Estimated by a model fitted to DFT

Formula, Functional, Remark, Result
Fm-3m RbCl(100) on Fm-3m NaI(100), ML-r2SCAN+rVV10, -, ideal work of separation (W_sep) 0.3 J/m²
Ce (111) on polar orthorhombic hafnia-type ZrO2 (100), ML-r2SCAN+rVV10, this method failed a lab check: a work of adhesion's change between two substrates, separation work 2.1 J/m²
SrSi6N8 (100) grown on SrTe (100), ML-r2SCAN+rVV10, -, ideal work of separation (W_sep) 1.3 J/m²
Pt2Si (100) grown on MgAl2O4 (100), ML-r2SCAN+rVV10, this method failed a lab check: work of separation, ideal work of separation (W_sep) 1.5 J/m²
Be (0001) on LiYF4 (101), ML-r2SCAN+rVV10, this method failed a lab check: a work of adhesion's change between two substrates, separation work 0.5 J/m²
Cd (0001) on VB (101), ML-r2SCAN+rVV10, "this method has passed no lab check, and failed one on pairs that react", separation work 1.9 J/m²
Ti2O (01-11) grown on Sr (10-10), ML-r2SCAN+rVV10, -, ideal work of separation (W_sep) 1.2 J/m²
HfIr3 (110) grown on Er2O2Se (01-11), ML-r2SCAN+rVV10, this method failed a lab check: work of separation, ideal work of separation (W_sep) 1.9 J/m²
CuAu3 (111) grown on ThTe (111), ML-r2SCAN+rVV10, -, ideal work of separation (W_sep) 3 J/m²
MgAu (100) grown on Ti5Te4 (110), ML-r2SCAN+rVV10, -, ideal work of separation (W_sep) 1 J/m²
Rh (001) on B-terminated Mo2B (001), ML-r2SCAN+rVV10, "this method has passed no lab check, and failed one on pairs that react", separation work 5.4 J/m²
Fm-3m Pb(100) on P42/mnm ZnF2(100), ML-r2SCAN+rVV10, this method failed a lab check: work of separation, ideal work of separation (W_sep) 0.4 J/m²
Zr3O (0001) grown on Pt (111), ML-r2SCAN+rVV10, -, ideal work of separation (W_sep) 5.8 J/m²
AgAlSe2 (103) grown on CaSO4 (001), ML-r2SCAN+rVV10, -, ideal work of separation (W_sep) 0.5 J/m²
Ti8C5 (01-12) grown on TiB2 (10-12), ML-r2SCAN+rVV10, -, ideal work of separation (W_sep) 4.2 J/m²
YGa2 (10-11) grown on HfTe3 (001), ML-r2SCAN+rVV10, -, ideal work of separation (W_sep) 1 J/m²
Tc (0001) grown on Na (111), ML-r2SCAN+rVV10, -, ideal work of separation (W_sep) 1.5 J/m²
Pm-3m LuPd(100) on C2/m AlNbO4(001), ML-r2SCAN+rVV10, this method failed a lab check: work of separation, ideal work of separation (W_sep) 2 J/m²
ZrSi2 (021) grown on LaMg3 (110), ML-r2SCAN+rVV10, -, ideal work of separation (W_sep) 2.5 J/m²
P21/c Pb2O3(10-2) on P42/mnm ZnF2(101), ML-r2SCAN+rVV10, -, ideal work of separation (W_sep) 0.7 J/m²
TaAs2 (20-1) grown on HfRu (111), ML-r2SCAN+rVV10, -, ideal work of separation (W_sep) 3.5 J/m²
Fm-3m Pt(111) on Fd-3m HfMo2(110), ML-r2SCAN+rVV10, -, ideal work of separation (W_sep) 6.1 J/m²
Fm-3m Be2C(111) on P63mc GaN(0001)B, ML-r2SCAN+rVV10, -, ideal work of separation (W_sep) 2.7 J/m²
P4/mmm MnAl(001) on F-43m TiPtGe(100), ML-r2SCAN+rVV10, this method failed a lab check: work of separation, ideal work of separation (W_sep) 3.2 J/m²
Rh (001) on S-terminated Ti2SC (0001), ML-r2SCAN+rVV10, "this method has passed no lab check, and failed one on pairs that react", separation work 2.8 J/m²
TbHg (111) grown on MnIr (101), ML-r2SCAN+rVV10, -, ideal work of separation (W_sep) 3.4 J/m²
TaO2 (110) grown on BaAl2Te4 (100), ML-r2SCAN+rVV10, this method failed a lab check: work of separation, ideal work of separation (W_sep) 0.9 J/m²
ZrMo2 (110) grown on CuAlS2 (110), ML-r2SCAN+rVV10, this method failed a lab check: work of separation, ideal work of separation (W_sep) 2.7 J/m²
SrSn (111) grown on NbC (100), ML-r2SCAN+rVV10, -, ideal work of separation (W_sep) 1.1 J/m²
Pn-3m Ag2O(110) on P21/c LaVO4(001), ML-r2SCAN+rVV10, -, ideal work of separation (W_sep) 0.9 J/m²
OsP2 (101) grown on CuSbS2 (001), ML-r2SCAN+rVV10, -, ideal work of separation (W_sep) 1.2 J/m²
Pm-3m TaIr3(100) on R-3m Ba3As2O8(01-12), ML-r2SCAN+rVV10, this method failed a lab check: work of separation, ideal work of separation (W_sep) 1.2 J/m²